compound	method	remark	Ec − EF at the interface [eV]
ZrGe2(021) on InTaO4(010)	ML-r²SCAN+rVV10 with HSE06 band edges	this method failed a lab check	1.4